Estimates for ideal, clean interfaces

ML-predicted r2SCAN+rVV10 predicts that hexagonal LaCu₂(101̄1) on trigonal SrMg₂Sb₂(0001) (remark: this method failed a lab check: work of separation) has a work of separation W_sep of 1.43 J m⁻².
ML-predicted r2SCAN+rVV10 predicts that rutile CoF₂(100) on cubic SrTe(100) has a work of separation W_sep of 0.9 J m⁻².